Approximate values: calculated results with some random noise added.

The table lists the approximate DFT (r2SCAN) solute-vacancy binding energy (positive if they attract) for diffusion of the Mg(Pt)-V(Pt) complex in Pt (#225, fcc) as about -0.08 eV.
The approximate DFT (r2SCAN) result for the solute-vacancy binding energy (positive if they attract) of diffusion of the Ga(Au)-V(Au) complex in Au (#225, fcc) is about 0.2 eV.
Result for diffusion of the Ru(Cu)-V(Cu) complex in Cu (#225, fcc), approximate DFT (r2SCAN) level, solute-vacancy binding energy (positive if they attract): about 0.1 eV.
The approximate DFT (r2SCAN) value of the solute-vacancy binding energy (positive if they attract) for diffusion of the Nb(Rh)-V(Rh) complex in Rh (#225, fcc) is 0.02 eV.
For diffusion of the Sn(Rh)-V(Rh) complex in Rh (#225, fcc), the approximate DFT (r2SCAN) solute-vacancy binding energy (positive if they attract) is 0.26 eV.
In the case of diffusion of the Zn(Pt)-V(Pt) complex in Pt (#225, fcc), the solute-vacancy binding energy (positive if they attract) from approximate DFT (r2SCAN) is -0.09 eV.
In approximate DFT (r2SCAN), the solute-vacancy binding energy (positive if they attract) associated with Ag migration by the vacancy mechanism in Rh (Fm-3m, fcc, on Rh's site, paired with a vacancy of Rh) is 0.11 eV.
In this work, the solute-vacancy binding energy (positive if they attract) for diffusion of the Mn(Cu)-V(Cu) complex in Cu (#225, fcc) at the approximate DFT (r2SCAN) level is 0.08 eV.
We report the approximate DFT (r2SCAN) solute-vacancy binding energy (positive if they attract) for diffusion of the Mn(W)-V(W) complex in W (#229, bcc) as 0.18 eV.
The approximate DFT (r2SCAN) data give the solute-vacancy binding energy (positive if they attract) for Cu migration by the vacancy mechanism in Ag (Fm-3m, fcc, on Ag's site, paired with a vacancy of Ag) as 0.10 eV.
For diffusion of the Zr(Mo)-V(Mo) complex in Mo (#229, bcc), the solute-vacancy binding energy (positive if they attract) expected from approximate DFT (r2SCAN) is 0.1 eV.
Approximate DFT (r2SCAN) solute-vacancy binding energy (positive if they attract) for diffusion of the Co(Ag)-V(Ag) complex in Ag (#225, fcc): 0.02 eV.
Approximate DFT (r2SCAN) | diffusion of the Cr(Al)-V(Al) complex in Al (#225, fcc) (remark: The lowest form has the vacancy as far from the guest as the definition allows, so they may repel, and be kept together only by the definition) | solute-vacancy binding energy (positive if they attract) | 0.04 eV
With exchange and correlation described by approximate DFT (r2SCAN), the solute-vacancy binding energy (positive if they attract) for W migration by the vacancy mechanism in Al (Fm-3m, fcc, on Al's site, paired with a vacancy of Al) is about 0.16 eV.
